Machine-learning estimates, not calculations

crystal & symmetry & case & method & remark & result \\
\hline
α-Al2O3 & R-3c & Zr on Al's site next to interstitial N & estimated HSE & shallow levels aren't counted & transition level above valence band (0/-1) 6.71 eV \\
m-hafnium dioxide & - & Cu at an interstitial site adjacent to a substitutional Si impurity at the O site (Cu$_{\mathrm{i}}$–Si$_{\mathrm{O}}$) & ML-HSE & - & binding energy (positive if they attract) (Si_O(+2) + Cu_i(+1) → Si_O–Cu_i(+3)) 0.54 eV \\
zinc-blende gallium(III) arsenide & F-43m, cubic & Ga vacancy adjacent to a substitutional F impurity at the As site (V$_{\mathrm{Ga}}$–F$_{\mathrm{As}}$) & ML-HSE & shallow levels aren't counted & transition level above valence band (+1/0) 0.11 eV \\
fluorite-type calcium fluoride & - & interstitial Si diffusion, net charge 0 & surrogate HSE & - & migration barrier 0.87 eV \\
hexagonal lanthanum(III) oxide & P-3m1, trigonal & O vacancy adjacent to a substitutional Sn impurity at the La site (V$_{\mathrm{O}}$–Sn$_{\mathrm{La}}$) & ML-predicted HSE & shallow levels aren't counted & transition level above valence band (+1/0) 3.89 eV \\
wurtzite BeO & P63mc & B on Be's site next to interstitial Ni & ML-HSE & - & binding energy (positive if they attract) (B_Be(-3) + Ni_i(-1) → B_Be–Ni_i(-4)) 2.07 eV \\
cubic aluminum arsenide & - & As vacancy adjacent to a substitutional Ag impurity at the Al site (V$_{\mathrm{As}}$–Ag$_{\mathrm{Al}}$) & ML-HSE & - & binding energy (positive if they attract) (Ag_Al(-2) + v_As(0) → Ag_Al–v_As(-2)) 1.48 eV \\
4H-silicon carbide & - & substitutional Sc impurity at the Si site adjacent to a substitutional O impurity at the C site (Sc$_{\mathrm{Si}}$–O$_{\mathrm{C}}$) & surrogate HSE & shallow levels aren't counted & transition level above valence band (0/-1) 2.76 eV \\
wurtzite aluminum nitride & P6$_3$mc, hexagonal & substitutional Ge impurity at the Al site adjacent to a substitutional Cl impurity at the N site (Ge$_{\mathrm{Al}}$–Cl$_{\mathrm{N}}$) & estimated HSE & shallow levels aren't counted & transition level above valence band (+3/+1) 2.91 eV \\
cubic Sc2O3 & Ia-3 & C on O's site next to Ca on Sc's site & surrogate HSE & - & binding energy (positive if they attract) (C_O(-1) + Ca_Sc(-1) → C_O–Ca_Sc(-2)) -0.36 eV \\
h-boron nitride & - & substitutional Sc impurity at the B site adjacent to a substitutional Mg impurity at the B site (Sc$_{\mathrm{B}}$–Mg$_{\mathrm{B}}$) & surrogate HSE & shallow levels aren't counted & transition level above valence band (0/-1) 2.37 eV \\
wurtzite GaN & P63mc & B on Ga's site next to Br on N's site & ML-HSE & shallow levels aren't counted & transition level above valence band (+2/0) 2.83 eV \\
HfZrO4 & Pc & Sc on Hf's site next to Te on O's site, an ordered alloy & ML-predicted HSE & shallow levels aren't counted & transition level above valence band (-1/-3) 5.37 eV \\
Si2N2O & Cmc21 & Cd on Si's site next to S on N's site & ML-predicted HSE & shallow levels aren't counted & transition level above valence band (-1/-3) 6.23 eV \\
beta-Si3N4 & P63/m & Cd on Si's site next to interstitial H & ML-predicted HSE & - & binding energy (positive if they attract) (Cd_Si(-1) + H_i(+1) → Cd_Si–H_i(0)) 1.35 eV \\
zinc-blende indium(III) phosphide & - & substitutional Mg impurity at the In site adjacent to a substitutional As impurity at the In site (Mg$_{\mathrm{In}}$–As$_{\mathrm{In}}$) & ML-estimated HSE & - & binding energy (positive if they attract) (Fermi level at the valence band's top) 0.6 eV \\
α-quartz silicon dioxide & P3$_2$21, trigonal & Cu at an interstitial site adjacent to a substitutional Ca impurity at the Si site (Cu$_{\mathrm{i}}$–Ca$_{\mathrm{Si}}$) & ML-HSE & - & binding energy (positive if they attract) (Fermi level at the valence band's top) 0.54 eV \\
monoclinic zirconium oxide & P2$_1$/c, monoclinic & substitutional S impurity at the O site adjacent to a substitutional P impurity at the Zr site (S$_{\mathrm{O}}$–P$_{\mathrm{Zr}}$) & surrogate HSE & shallow levels aren't counted & transition level above valence band (+7/+5) 0.6 eV \\
ZnS & F-43m & F migration by the vacancy mechanism, zinc-blende, on S's site, paired with a vacancy of S, charge +1 & ML-estimated HSE & - & migration barrier 2.51 eV \\
anatase (titania) & - & substitutional S impurity at the O site adjacent to a substitutional Ag impurity at the Ti site (S$_{\mathrm{O}}$–Ag$_{\mathrm{Ti}}$) & ML-HSE & - & binding energy (positive if they attract) (Fermi level at mid-gap) 2.83 eV \\
cubic zinc(II) selenide & - & substitutional Y impurity at the Zn site adjacent to a substitutional Ga impurity at the Se site (Y$_{\mathrm{Zn}}$–Ga$_{\mathrm{Se}}$) & ML-HSE & - & binding energy (positive if they attract) (Ga_Se(+1) + Y_Zn(+1) → Ga_Se–Y_Zn(+2)) -0.09 eV \\
fluorite-type cobalt disilicide & - & V$_{\mathrm{Co}}$-mediated B$_{\mathrm{Co}}$ diffusion & ML-r²SCAN & - & migration barrier 2.45 eV \\
zinc-blende Si$_{0.5}$Ge$_{0.5}$ & F-43m, cubic & substitutional Y impurity at the Ge site adjacent to a substitutional Ga impurity at the Si site (Y$_{\mathrm{Ge}}$–Ga$_{\mathrm{Si}}$), an ordered alloy & surrogate HSE & - & binding energy (positive if they attract) (Ga_Si(-1) + Y_Ge(+1) → Ga_Si–Y_Ge(0)) 0.7 eV \\
zinc-blende cadmium telluride & - & V$_{\mathrm{Cd}}$-mediated Si$_{\mathrm{Cd}}$ diffusion, doubly negative & surrogate r²SCAN & - & migration barrier 1.64 eV \\
ceria (CeO2) & Fm-3m & F on O's site next to Fe on Ce's site & ML-estimated HSE & shallow levels aren't counted & transition level above valence band (-1/-2) 3.26 eV \\
monoclinic IGZO & P2/m, monoclinic & substitutional Li impurity at the Zn site adjacent to a substitutional B impurity at the In site (Li$_{\mathrm{Zn}}$–B$_{\mathrm{In}}$), an ordered alloy & estimated HSE & - & binding energy (positive if they attract) (B_In(0) + Li_Zn(-1) → B_In–Li_Zn(-1)) 0.16 eV \\
tetragonal SrTiO3 & I4/mcm & C on Sr's site next to Si on Ti's site & ML-estimated HSE & shallow levels aren't counted & transition level above valence band (+2/0) 2.36 eV \\
hafnon (hafnium orthosilicate) & - & Mn at an interstitial site adjacent to a substitutional Cl impurity at the O site (Mn$_{\mathrm{i}}$–Cl$_{\mathrm{O}}$) & ML-estimated HSE & - & binding energy (positive if they attract) (Cl_O(+1) + Mn_i(+2) → Cl_O–Mn_i(+3)) -0.81 eV \\
cubic magnesia & Fm-3m, cubic & C at an interstitial site adjacent to a substitutional Cl impurity at the O site (C$_{\mathrm{i}}$–Cl$_{\mathrm{O}}$) & estimated HSE & - & binding energy (positive if they attract) (Cl_O(+1) + C_i(+1) → Cl_O–C_i(+2)) -0.48 eV \\
C & Fd-3m & Mo migration by the interstitial mechanism, diamond-cubic, charge +1 & ML-r²SCAN & - & migration barrier 3.31 eV \\
bixbyite indium sesquioxide & - & interstitial Al diffusion, singly positive & ML-r²SCAN & - & migration barrier 1.43 eV \\
β-gallia & C2/m, monoclinic & substitutional P impurity at the Ga site adjacent to a substitutional C impurity at the O site (P$_{\mathrm{Ga}}$–C$_{\mathrm{O}}$) & surrogate HSE & - & binding energy (positive if they attract) (Fermi level at the host's own trapped hole's level) -1.67 eV \\